Estimates, from a fitted model

For each compound: ML-estimated lattice constant c [Å]; ML-estimated thermal conductivity κ [W m⁻¹ K⁻¹]; ML-estimated shear modulus [GPa]; ML-estimated ΔH_f [eV/atom]
SrK$_{2}$As$_{2}$O$_{7}$ (space group I4/mmm) | 13.94 1.65 24.2 -2.15
Rb$_{2}$Sr$_{2}$S$_{3}$ (space group R-3m) | 19.24 1.49 15.8 -1.90
Cs$_{0.25}$K$_{0.75}$FeF$_{4}$ (space group I-4c2) | 10.00 2.17 21.1 -2.79
EuMnSn (space group P4/nmm) | 7.31 2.55 29.7 -0.51
Sr$_{3}$Ga$_{12}$Rh$_{4}$ (space group P6$_{3}$/mmc) | 6.78 14.7 48.2 -0.62
ScAsO$_{4}$ (space group P3$_{1}$21) | 7.28 7.6 61 -2.57
PrB$_{2}$Ru$_{2.8}$Ge$_{0.2}$ (space group P6/mmm) | 3.959 11.5 87 -0.45
VPPt5 (space group P4/mmm) | 6.55 9.1 77 -0.46
GaFeTeO$_{6}$ (space group P312) | 6.61 8.9 90 -1.62
PrSiIn (space group P6$_{3}$/mmc) | 13.50 2.68 44.5 -0.65
KBaClO (space group P63mc) | 16.46 1.55 17.9 -2.52
YbSi$_{1.91}$Sn$_{8}$Au$_{3.09}$ (space group P4/mmm) | 13.88 16.7 20.7 -0.23
Ga3Fe3Si2Ni (space group P-62m) | 4.897 7.5 76 -0.34
KEr$_{0.9}$Ce$_{0.1}$Se$_{2}$ (space group R-3m) | 28.32 2.22 24.6 -1.98
Na$_{3}$Zn$_{2}$F$_{7}$ (space group I4/mmm) | 13.60 2.74 26.6 -2.82
Y$_{0.6}$Yb$_{0.4}$PO$_{4}$ (space group I4$_{1}$/amd) | 6.47 5.8 66 -3.33